{"compound": "InIrPtRh", "space_group": "I-4m2, #119", "method": "ML-r²SCAN", "predicted Eg (with SOC) [eV]": 0.00}
{"compound": "HgTeF6", "space_group": "Fdd2, #43", "method": "ML-r²SCAN", "(k_t²)_max [%]": 9.17}
{"compound": "CsLiCeSe3", "space_group": "Pcca", "method": "ML-r2SCAN+rVV10", "bandgap pressure coefficient αP [meV/GPa]": 16}
{"compound": "ScNbGe", "space_group": "P-62m, #189", "method": "ML-r²SCAN", "maximum ρλ over the transport axes [×10⁻¹⁶ Ω m²]": 57}